Surrogate-model predictions

theta-alumina, substitutional La impurity at the Al site neighboring a substitutional Li impurity at the Al site by ML-HSE06 => binding energy (positive if they attract) (La_Al(0) + Li_Al(-1) → La_Al–Li_Al(-1)) 0.7 eV
AlN (aluminum nitride), substitutional Ag impurity at the Al site neighboring a substitutional Zr impurity at the Al site by ML-HSE06 => binding energy (positive if they attract) (Ag_Al(-2) + Zr_Al(+1) → Ag_Al–Zr_Al(-1)) 1.27 eV
Si (silicon), Fe interstitial defect neighboring a vanadium interstitial defect by estimated HSE06 => binding energy (positive if they attract) (Fermi level at the conduction band's bottom) 0.74 eV
alpha-quartz SiO2 (P3221), Y on Si's site next to interstitial Cu by ML-HSE06 => binding energy (positive if they attract) (Y_Si(0) + Cu_i(+1) → Y_Si–Cu_i(+1)) 2.34 eV